Estimated by a model fitted to DFT

tetragonal Ba2CaWO6(110)/rock-salt KF(100) stack by surrogate r2SCAN+rVV10 -> work of separation per unit area 0.57 J m-2
tetragonal CuBSe2(110)/trigonal MgAl2C2(0001) stack by surrogate r2SCAN+rVV10 -> work of separation per unit area 0.61 J m-2
orthorhombic TiGe2(010)/cubic YB6(111) stack by surrogate r2SCAN+rVV10 -> work of separation per unit area 1.76 J m-2
orthorhombic Zr2Se(100)/bcc Mo(100) stack by surrogate r2SCAN+rVV10 -> work of separation per unit area 3.12 J m-2
L12 ThRh3(111)/trigonal SrMg2Bi2(0001) stack by surrogate r2SCAN+rVV10 (remark: this method failed a lab check: work of separation) -> work of separation per unit area 1.94 J m-2
CrB-type NiB(111)/trigonal Ta2C(10-10) stack by surrogate r2SCAN+rVV10 -> work of separation per unit area 5.82 J m-2
orthorhombic YSi(111)/tetragonal Mn3Ga(001) stack by surrogate r2SCAN+rVV10 -> work of separation per unit area 2.44 J m-2
R-3m NaHoS2(10-14) on Fm-3m LiH(100) by surrogate r2SCAN+rVV10 -> work of separation per unit area 0.48 J m-2
fcc Cu(110)/hexagonal MoC(10-11) stack by surrogate r2SCAN+rVV10 -> work of separation per unit area 3.11 J m-2
monoclinic LaTaO4(100)/orthorhombic perovskite NaMgF3(001) stack by surrogate r2SCAN+rVV10 -> work of separation per unit area 0.9 J m-2
cubic GaSb(110)/cubic SrZrO3(100) stack by surrogate r2SCAN+rVV10 -> work of separation per unit area 0.63 J m-2
rhombohedral HgIn(11-20)/bct Pa(101) stack by surrogate r2SCAN+rVV10 -> work of separation per unit area 2.3 J m-2
tetragonal CuAl2(110)/tetragonal Nb3B2(111) stack by surrogate r2SCAN+rVV10 -> work of separation per unit area 3.86 J m-2
tetragonal WB(001)/cubic AlP(110) stack by surrogate r2SCAN+rVV10 (remark: this method failed a lab check: work of separation) -> work of separation per unit area 1.78 J m-2
R-3m PtTe(0001) on I-4 Ti3Ge(110) by surrogate r2SCAN+rVV10 -> work of separation per unit area 1.75 J m-2
fcc Cu(111)/trigonal Ni2In3(01-11) stack by surrogate r2SCAN+rVV10 -> work of separation per unit area 2.4 J m-2
Ti(0001) in contact with Ta2Si(101) by surrogate r2SCAN+rVV10 (remark: this method has passed no lab check, and failed one on pairs that react) -> interface separation energy 4.81 J m-2
α-Pt2Si(112)/monazite-type LaVO4(010) stack by surrogate r2SCAN+rVV10 (remark: this method failed a lab check: work of separation) -> work of separation per unit area 0.79 J m-2
P6222 NbSi2(10-10) on P3121 BeF2(01-11) by surrogate r2SCAN+rVV10 (remark: this method failed a lab check: work of separation) -> work of separation per unit area 1.2 J m-2
Pnma SrHfO3(010) on Pnma CaSnO3(010) by surrogate r2SCAN+rVV10 -> work of separation per unit area 3.12 J m-2
fcc Pt(110)/orthorhombic Ni2Ge(100) stack by surrogate r2SCAN+rVV10 -> work of separation per unit area 4.24 J m-2
Ce(001) in contact with LiF(001) by surrogate r2SCAN+rVV10 (remark: this method failed a lab check: a work of adhesion's change between two substrates) -> interface separation energy 0.37 J m-2
trigonal ZrSe2(0001)/rhombohedral Bi2Te3(0001) stack by surrogate r2SCAN+rVV10 -> work of separation per unit area 0.24 J m-2
β′-TaRu(110)/hexagonal Be(10-10) stack by surrogate r2SCAN+rVV10 -> work of separation per unit area 4.47 J m-2
marcasite-type CuSe2(010)/monoclinic HfSe3(10-1) stack by surrogate r2SCAN+rVV10 (remark: this method failed a lab check: work of separation) -> work of separation per unit area 0.44 J m-2
Fm-3m Co2FeGa(100) on Fm-3m CdF2(110) by surrogate r2SCAN+rVV10 (remark: this method failed a lab check: work of separation) -> work of separation per unit area 1.84 J m-2
Ce(111) in contact with TaN-terminated Ta2N(−12−11) by surrogate r2SCAN+rVV10 (remark: this method has passed no lab check, and failed one on pairs that react) -> interface separation energy 3.11 J m-2
hexagonal Tb(0001)/hexagonal ScB2(0001) stack by surrogate r2SCAN+rVV10 -> work of separation per unit area 4.27 J m-2
cubic Laves phase YNi2(111)/perovskite Ti3AlN(111) stack by surrogate r2SCAN+rVV10 -> work of separation per unit area 3.23 J m-2
P6/mmm NbB2(11-20) on P-62m Pt2Ge(10-10) by surrogate r2SCAN+rVV10 -> work of separation per unit area 3.7 J m-2
fcc Cu(110)/orthorhombic Rh2O3(010) stack by surrogate r2SCAN+rVV10 (remark: this method failed a lab check: work of separation) -> work of separation per unit area 2.53 J m-2
tetragonal PdHg(110)/orthorhombic Sr2Nb2O7(010) stack by surrogate r2SCAN+rVV10 (remark: this method failed a lab check: work of separation) -> work of separation per unit area 0.47 J m-2